Machine-learning estimates, not calculations

Formula & Case & Method & Remark & Result \\
\hline
polar orthorhombic HfO2 & Se_O-Sr_Hf complex & ML-estimated HSE06 & - & binding energy (positive if they attract) (Se_O(0) + Sr_Hf(-2) → Se_O–Sr_Hf(-2)) 0.33 eV \\
α-Al2O3 & P_Al substitution next to P replacing an Al atom & ML-HSE06 & shallow levels aren't counted & thermodynamic charge transition level (-4/-6) from the valence band 7.73 eV \\
3C-SiC & complex of boron substituting for carbon and a scandium atom occupying a silicon site & ML-HSE06 & - & binding energy (positive if they attract) (B_C(0) + Sc_Si(-1) → B_C–Sc_Si(-1)) 0.67 eV \\